# Machine-learning estimates for known or invented materials (not calculations)

With ML-r2SCAN+rVV10, we obtain for Hg2ZnZr9H12O7 (Pc) an E_form of -1.60 eV/atom.
Calculations on the (-111) facet of intermetallic Y3Fe2Ir4 (P-1) with ML-r2SCAN+D4 yield a surface energy of 2.04 J m⁻².
With ML-r2SCAN, we obtain for the (0001) surface of UNbB4 (P6/mmm) a vacuum work function of 3.21 eV.
Calculations on P-6m2 TaN(10-10) on a Pnnm Bi2O2S(021) substrate with ML-r2SCAN+rVV10 with HSE06 band edges (remark: this method failed a lab check) yield an n-type Schottky barrier height of 0.14 eV.
With ML-r2SCAN, we obtain for amorphous Fe0.69Co0.19Zr0.07Nb0.05 (remark: a learned potential made the glass; the modulus is about 15% above a fully relaxed glass's) a tensile modulus of 141 GPa.
Calculations on Co and Rh on each other's sites in RhCo3 (P63/mmc) (charge: 0) with ML-r2SCAN yield an energy required to interchange two atoms on nearby lattice sites of 0.08 eV.
Calculations on the (11-23) facet of LaFSe (P-6m2) with ML-r2SCAN+rVV10 yield an ionization potential of 4.95 eV.
Calculations on a Ge atom occupying a P lattice site (Ge_P) in copper tin phosphide Cu4SnP10 (R3m) with ML-HSE06 (remark: further charges may be stable) yield a (1+/0) CTL above the VBM of 0.12 eV.
With ML-r2SCAN+rVV10 with HSE06 band edges, we obtain for an Ir atom occupying an Al lattice site (Ir_Al) in silver zinc aluminum telluride AgZn2AlTe4 (I-42m) (remark: further charges may be stable) a (0/1−) CTL above the VBM of 1.05 eV.
With ML-r2SCAN with HSE06 band edges, we obtain for YGa2 on GaN(10-10) (remark: this method failed a lab check) an n-type Schottky barrier height of 0.89 eV.
Calculations on VSc4Ce4Si8Sb7 (R3m) with ML-r2SCAN yield a ħω_p of 2.04 eV.
With an ML model of the study of adsorption in HSE06+D4 (starting from r2SCAN's structures), we obtain for the (100) facet of yttrium rhodium boride YRh4B4 (P42/nmc) an oxygen adsorption energy E_ads at the HSE06-D4 level of -1.63 eV.
Calculations on PrNiBi2 (P4/nmm) with ML-PBEsol yield an electron-phonon resistivity at 300 K of 55 μΩ-cm.
With ML-r2SCAN+rVV10, we obtain for Pnnm Bi2O2S(021) on P42/nmc ZrO2(001) (remark: this method failed a lab check) a work of separation (WoS) of 0.67 J m⁻².
Calculations on a N atom occupying an O lattice site (N_O) in magnesium diselenite (Pbcn) with ML-HSE06 (remark: further charges may be stable) yield a (0/1−) CTL above the VBM of 1.22 eV.
Calculations on HfVSi2O7 (C2) (at 300 K) with ML-r2SCAN yield a phonon thermal conductivity of the isotopically pure crystal of 7.3 W/(m·K).